Fe₆Ni₂Bi₆Pd intermetallic (P3̄1m, #162); ML-r2SCAN; shear modulus: 27.5 GPa
Ba₂LaP₃Pd₃ (R3̄, #148); ML-r2SCAN; shear modulus: 34.2 GPa
Mg₂Al₆CdTe₈O₄ (R3̄m, #166); ML-r2SCAN+rVV10; estimated band gap: 1.51 eV
CaLaZnHf intermetallic (F4̄3m, #216); ML-r2SCAN; bulk modulus: 47.0 GPa